Surrogate-model predictions

estimated HSE06 run on wurtzite GaN (P63mc), nearest-neighbor pair of a Ni_i interstitial and interstitial nitrogen finished: binding energy (positive if they attract) (Fermi level at the valence band's top) = -1.26 eV
ML-estimated HSE06 run on Ge-I, vanadium interstitial adjacent to a substitutional As dopant finished: pair binding energy (As_Ge^{+} + vanadium_i^{0} ⇌ (As_Ge-vanadium_i)^{+}, positive if bound) = 0.23 eV
ML-predicted HSE06 run on cubic GaAs, C at a site normally held by As and the In_Ga substitutional defect on neighbouring sites finished: stabilization energy of the pair in C_As(-1) + In_Ga(0) → C_As–In_Ga(-1) = 0.07 eV
ML-predicted HSE06 run on 4H-SiC (P63mc), Bi substituting for C paired with a N interstitial finished: binding energy (attraction positive) for Bi_C(+1) + N_i(+1) → Bi_C–N_i(+2) = -0.18 eV
ML-estimated HSE06 run on polar orthorhombic HfO2, Al on Hf's site next to interstitial Hf finished: fixed-charge binding energy (q = -3) = 0.39 eV
ML-estimated HSE06 run on sapphire (Al2O3), Sn on the Al sublattice as a nearest neighbour of Ta at a site normally held by Al finished: binding energy for all-neutral constituents = 1.81 eV
estimated HSE06 run on wurtzite ZnO, Na_Zn-Co_i complex finished: binding energy (positive if they attract) (Na_Zn(-1) + Co_i(+3) → Na_Zn–Co_i(+2)) = 1.94 eV
estimated HSE06 run on InGaZnO4 (P2/m), Mg_Zn substitutional defect immediately neighbouring Nb on the Ga sublattice, an ordered alloy finished: binding energy for E_F pinned at mid-gap = 0.07 eV
ML-HSE06 run on fluorite CaF2, nearest-neighbor pair of an extra, interstitial carbon atom and copper substituting for calcium finished: binding energy (positive if they attract) (Cu_Ca(-3) + C_i(-1) → Cu_Ca–C_i(-4)) = 0.17 eV
ML-estimated HSE06 run on α-quartz SiO2, first-neighbour pair formed by Y occupying one Si site and the Sb-on-Si substitution finished: binding energy (attraction positive) for Sb_Si(+1) + Y_Si(0) → Sb_Si–Y_Si(+1) = 0.56 eV
estimated HSE06 run on monoclinic ZrO2, Nb_Zr-Mn_i pair finished: binding energy (positive if they attract) (Fermi level at the conduction band's bottom) = 0.19 eV
ML-HSE06 run on cubic InP (F-43m), S at a site normally held by P directly beside Na substituting for In finished: binding energy (positive if they attract) (Na_In(-2) + S_P(+1) → Na_In–S_P(-1)) = 1.1 eV
ML-predicted HSE06 run on argutite (GeO2), H interstitial paired with the Cl-on-O substitution at nearest-neighbour distance finished: binding energy (positive if they attract) (Cl_O(+1) + H_i(+1) → Cl_O–H_i(+2)) = -0.22 eV
ML-estimated HSE06 run on β-Si3N4, In_Si-K_Si complex finished: binding energy for all-neutral constituents = 1.41 eV